Estimated by a model fitted to DFT

compound; space group; system; method; remark; result
β-Si3N4; P63/m; Se on N's site next to Si on N's site; estimated HSE06; shallow levels aren't counted; 0/-2 charge-state transition energy above the VBM 4.93 eV
C; Fd-3m; Sb replacing a C atom paired with an extra, interstitial H atom; ML-HSE06; shallow levels aren't counted; energy of the +1/0 transition above the valence band top 2.49 eV
rhombohedral lanthanum aluminate; -; interstitial vanadium atom paired with a rhenium-for-aluminum substitution; ML-hybrid DFT (HSE06); shallow levels aren't counted; transition level (+7/+6) above Ev 1.55 eV
alpha-Ge; -; nearest-neighbour configuration of Zn occupying one Ge site and Zn substituting for Ge; estimated HSE06; shallow levels aren't counted; -3/-4 thermodynamic level (from VBM) 0.7 eV
monoclinic ZrO2; P21/c; Ta_Zr-Ta_Zr pair; ML-estimated HSE06; shallow levels aren't counted; thermodynamic charge transition level (+2/+1) from the valence band 4.35 eV
4H-SiC; -; single Cl atom replacing C paired with one N atom in an interstitial position at nearest-neighbour distance; estimated HSE06; shallow levels aren't counted; energy of the 0/-1 transition above the valence band top 2.93 eV
2H-WSe2; P63/mmc; nearest-neighbor pair of silicon substituting for selenium and a C_W substitution; ML-HSE06; shallow levels aren't counted; 0/-1 thermodynamic level (from VBM) 0.6 eV
wurtzite GaN; -; substitutional W on the Ga site with the Mn interstitial as its nearest neighbour; ML-estimated HSE06; shallow levels aren't counted; +2/+1 thermodynamic level (from VBM) 1.85 eV
rutile GeO2; -; 1NN complex of a single Fe interstitial with Fe occupying one Ge site; surrogate HSE06; shallow levels aren't counted; transition level above valence band (+1/0) 2.42 eV
monoclinic HfO2; P21/c; Be at an interstitial site as a nearest neighbour of substitutional In on the Hf site; ML-HSE06; shallow levels aren't counted; transition level for -1/-2 relative to the VBM 5.6 eV
A-type La2O3; -; Ge substituting for La adjacent to the Mn-on-La substitution; ML-HSE06; shallow levels aren't counted; transition level above valence band (-3/-5) 4.72 eV
cubic Y2O3; Ia-3; complex of substitutional F on the O site and an extra Be atom between lattice sites at nearest-neighbour separation; ML-estimated HSE06; shallow levels aren't counted; location of ε(+1/-1) above the valence band edge 5.02 eV
cubic BAs; F-43m; one Na atom in place of a host B atom immediately neighbouring interstitial F; ML-HSE06; shallow levels aren't counted; transition level above valence band (0/-1) 0.55 eV
theta-Al2O3; C2/m; nearest-neighbour pair of Si at a site normally held by Al and Li at an interstitial site; ML-predicted HSE06; shallow levels aren't counted; +2/0 charge-state transition energy above the VBM 5.24 eV
MgO; Fm-3m; Ti_Mg-Cu_i complex; ML-estimated HSE06; shallow levels aren't counted; ε(0/-1) referenced to the valence band edge 5.82 eV
wurtzite BeO; -; F on O's site next to N on O's site; ML-predicted HSE06; shallow levels aren't counted; 0/-2 level, VBM-referenced 8.44 eV